At the ML-r²SCAN level, the Al2O3/AlLa interface, with 4.5 O/nm² at the interface (remark: a learned potential made the glass) shows a unrelaxed work of separation of 2.53 J/m².
At the ML-HSE06 with spin–orbit coupling level, In0.75Ga0.25As/In0.625Al0.375As on InP(001) (remark: this method failed a lab check) shows an electron barrier from the first layer into the second of 0.47 eV.
At the ML-r²SCAN with hybrid band edges level, Ba0.7La0.3Se1.15 in contact with WSe2 monolayer (remark: a learned potential made the glass; this method failed a lab check) shows an electron barrier of 1.88 eV.
According to ML-r²SCAN, the (110) surface plane of cubic intermetallic Ca4Pt7Sn6 (space group Im-3m, No. 229) has a work function of 3.61 eV.
At the ML-r²SCAN level, the (100) surface plane of orthorhombic K3AuTe (potassium gold telluride) (space group Pnma, No. 62) shows a surface energy of 0.20 J/m².
At the ML-r²SCAN+rVV10 level, amorphous Hf44Ta34La22 oxynitride with 76% N (remark: a learned potential made the glass) shows a density of 9.09 g/cm³.
At the ML-r²SCAN+rVV10 level, glassy Hf0.93La0.07O1.96 (remark: a learned potential made the glass) shows a formation energy of -3.75 eV/atom.
At the ML-HSE level, monoclinic PbAs2Po4 (space group C2/m, No. 12) shows a predicted band gap of 0.06 eV.